ML estimates (not simulated directly)

## AuCaS (P21/c)
ML-r2SCAN results
electronic permittivity: 9.2

## MgNaBr3 (#148)
ML-r2SCAN+rVV10 results
shear modulus: 12.7 GPa

## LuCoB4 (Pbam), Lu and Co on each other's sites, charge: 0
ML-r2SCAN results
energy to exchange two nearby atoms: 5.30 eV

## Ga3Zn3MnPuCa3 (#156)
ML-r2SCAN, quasi-harmonic to first order results
mean linear thermal expansion at 300 K by r2SCAN: 17.6 10⁻⁶/K

## PtZn on InGaAs2(001)
ML-r2SCAN with HSE06 band edges results
remark: this method failed a lab check
electron barrier: -0.05 eV

## tellurium (10-10)/Ge2As2Te5 (0001) junction
ML-r2SCAN+rVV10 results
remark: this method failed a lab check
work of separation: 0.31 J/m²

## Ti2CCl2 contact to 1L-MoSSe (Se side down)
ML-r2SCAN+rVV10 with HSE06 band edges results
remark: this method failed a lab check
electron barrier: 1.10 eV

## TbFe3(BO3)4 (P3121)
ML-r2SCAN+rVV10 and HSE06 results
static dielectric constant: 14.5